ML estimates for known or invented materials (not first-principles results)

trigonal ordered Cu₂Ga₀.₅Al₂.₅ (#164), (011̄2) facet
functional: ML-r²SCAN
surface energy per unit area: 1.12 J/m2

triclinic W₂LiO₄I₂Cl₃ (#1), temperature: 300
functional: ML-r2SCAN+rVV10
directionally averaged lattice thermal conductivity κl at room temperature for a monoisotopic composition (Peierls–Boltzmann equation, r2SCAN): 2.68 W m⁻¹ K⁻¹

monoclinic ordered Cs₀.₅K₀.₅Si (#12)
functional: ML-HSE
predicted E_gap: 1.87 eV

amorphous La43Zr39Ta18 oxide
functional: ML-r2SCAN+rVV10
remark: a learned potential made the glass
mass density (ρ): 6.37 g cm⁻³

Sr8Al8O19 (Cm)
functional: ML-r2SCANh
ε(0): 10.9

monoclinic Hf₂BiSbPb₂O₁₀ (#14), (010) facet, from the bulk band edges
functional: ML-HSE
ionisation energy: 6.23 eV

GaAs/Cd0.0625Mg0.9375S0.8125Te0.1875 on GaAs(001)
functional: ML-HSE06 + SOC
remark: this method failed a lab check
conduction band offset ΔEc (positive if lower in GaAs): 0.42 eV

Y4TaO5 (I4/mmm), neutral O vacancy, O-rich
functional: ML-r²SCAN
defect formation energy: 6.07 eV

monolayer BiOBr on Sb(01-12)
functional: ML-r2SCAN+rVV10
unrelaxed separation energy per unit area: 0.27 J/m2

Cu3Zn2TaO6 (C2/m)
functional: ML-r²SCAN
bulk elastic modulus: 144 GPa

rhombohedral WSn₂BaO₆ (#148), (101̄4) facet
functional: ML-r²SCAN
surface energy per unit area: 0.26 J/m2

non-crystalline Ge₀.₅Si₀.₂₅Te₀.₁₇S₀.₀₈
functional: ML-HSE
remark: a learned potential made the glass
predicted gap without tail states: 1.54 eV